Estimated by a model fitted to DFT

compound, method, remark, result
Fm-3m Ni(100) on Fd-3m C(111), ML-predicted r2SCAN+rVV10, this method failed a lab check: work of separation, work per unit area to separate the interface into two free surfaces 4.55 J/m²
P6/mmm SrPd5(10-10) on F-43m GaN(110), ML-predicted r2SCAN+rVV10, this method failed a lab check: work of separation, work per unit area to separate the interface into two free surfaces 2.06 J/m²
ScGe2(010)/TiSi(001), ML-predicted r2SCAN+rVV10, -, work per unit area to separate the interface into two free surfaces 2.43 J/m²
Fd-3m YNi2(110) on Pm-3m Sr3SnO(110), ML-predicted r2SCAN+rVV10, -, work per unit area to separate the interface into two free surfaces 1.99 J/m²
Ce(001)–Ta-ended ε-Fe2N-type Ta2N(10−11) interface, ML-predicted r2SCAN+rVV10, "this method has passed no lab check, and failed one on pairs that react", reversible work per unit area to separate the interface into two free surfaces 3.77 J/m²
Co(0001) on B-ended NbB2(0001) (aluminium diboride structure), ML-predicted r2SCAN+rVV10, "this method has passed no lab check, and failed one on pairs that react", reversible work per unit area to separate the interface into two free surfaces 4.7 J/m²
P4/mmm PdHg(110) on P63/mmc PtSn(10-10), ML-predicted r2SCAN+rVV10, -, work per unit area to separate the interface into two free surfaces 1.65 J/m²
V3B4(112)/Ti3SiC2(0001), ML-predicted r2SCAN+rVV10, -, work per unit area to separate the interface into two free surfaces 5.1 J/m²
TaN(10-11) [P-6m2]/Li(111), ML-predicted r2SCAN+rVV10, -, work per unit area to separate the interface into two free surfaces 2.2 J/m²
ZnAl2Se4(100)/KF(100), ML-predicted r2SCAN+rVV10, -, work per unit area to separate the interface into two free surfaces 0.17 J/m²
ZrTe(10-10)/MgTe(11-20), ML-predicted r2SCAN+rVV10, this method failed a lab check: work of separation, work per unit area to separate the interface into two free surfaces 0.24 J/m²
MgF2(110)/RbLuO2(0001), ML-predicted r2SCAN+rVV10, -, work per unit area to separate the interface into two free surfaces 0.26 J/m²
Im-3m V(110) on Fm-3m PbTe(100), ML-predicted r2SCAN+rVV10, this method failed a lab check: work of separation, work per unit area to separate the interface into two free surfaces 2.33 J/m²
PtGe(001)/SiS2(110), ML-predicted r2SCAN+rVV10, this method failed a lab check: work of separation, work per unit area to separate the interface into two free surfaces 0.26 J/m²
YB2(10-10)/Sb(0001), ML-predicted r2SCAN+rVV10, -, work per unit area to separate the interface into two free surfaces 2.15 J/m²
VIr3(100)/PtSe2(0001), ML-predicted r2SCAN+rVV10, -, work per unit area to separate the interface into two free surfaces 2.33 J/m²
CuPd(110) on N-ended Ti3AlN(001) (antiperovskite structure), ML-predicted r2SCAN+rVV10, "this method has passed no lab check, and failed one on pairs that react", reversible work per unit area to separate the interface into two free surfaces 3.25 J/m²
Ir(001)–Re-ended rhenium diboride-type ReB2(0001) interface, ML-predicted r2SCAN+rVV10, "this method has passed no lab check, and failed one on pairs that react", reversible work per unit area to separate the interface into two free surfaces 6.18 J/m²
Pnma Cr3C2(101) on P4/mbm V3B2(100), ML-predicted r2SCAN+rVV10, -, work per unit area to separate the interface into two free surfaces 5.35 J/m²
TaAs(103)/SrSn(010), ML-predicted r2SCAN+rVV10, -, work per unit area to separate the interface into two free surfaces 1.09 J/m²
Fm-3m Au(111) on Pm-3m LuMg(100), ML-predicted r2SCAN+rVV10, -, work per unit area to separate the interface into two free surfaces 3.92 J/m²
CoGe(100)/Zn2PN3(100), ML-predicted r2SCAN+rVV10, this method failed a lab check: work of separation, work per unit area to separate the interface into two free surfaces 1.47 J/m²
LaZn5(10-10)/Y2C(0001), ML-predicted r2SCAN+rVV10, -, work per unit area to separate the interface into two free surfaces 2.39 J/m²
PdSe2(001)/Cs2O(10-14), ML-predicted r2SCAN+rVV10, -, work per unit area to separate the interface into two free surfaces 0.57 J/m²
cubic CdS(100)/SnF4(001), ML-predicted r2SCAN+rVV10, -, work per unit area to separate the interface into two free surfaces 0.34 J/m²
NiAl(110)–monoclinic tungsten trioxide-type WO3(010) interface, ML-predicted r2SCAN+rVV10, this method failed a lab check: a work of adhesion's change between two substrates, reversible work per unit area to separate the interface into two free surfaces 1.26 J/m²
La2TiO5(001)/SnO(001), ML-predicted r2SCAN+rVV10, -, work per unit area to separate the interface into two free surfaces 0.46 J/m²
P63/mmc Nb4AlC3(0001) on F-43m GaAs(100), ML-predicted r2SCAN+rVV10, this method failed a lab check: work of separation, work per unit area to separate the interface into two free surfaces 2.9 J/m²
P6/mmm TiB2(0001) on R-3 Ba2BiSbO6(0001), ML-predicted r2SCAN+rVV10, this method failed a lab check: work of separation, work per unit area to separate the interface into two free surfaces 2.24 J/m²
Re(0001)–Ru-ended caesium chloride-type RuSi(111) interface, ML-predicted r2SCAN+rVV10, "this method has passed no lab check, and failed one on pairs that react", reversible work per unit area to separate the interface into two free surfaces 4.22 J/m²
Pm-3m MgAu(110) on Pm-3m ScRh3(110), ML-predicted r2SCAN+rVV10, -, work per unit area to separate the interface into two free surfaces 3 J/m²
CsAu(110)/Rb2PtCl6(100), ML-predicted r2SCAN+rVV10, -, work per unit area to separate the interface into two free surfaces 0.53 J/m²